# Estimates from a network trained on simulations for possibly hypothetical materials

Formula, Theory, Remark, EWF [eV]
largely disordered PbRh on amorphous HfO2, ML-r²SCAN, a learned potential made the glass; this method failed a lab check, 4.39
IrRu deposited on a-SiO₂, ML-r²SCAN, a learned potential made the glass; this method failed a lab check, 4.54
Mo₃Mn deposited on a-HfO₂, ML-r²SCAN, a learned potential made the glass; this method failed a lab check, 3.85
Bi₃Sr deposited on a-Al₂O₃, ML-r²SCAN, a learned potential made the glass; this method failed a lab check, 3.58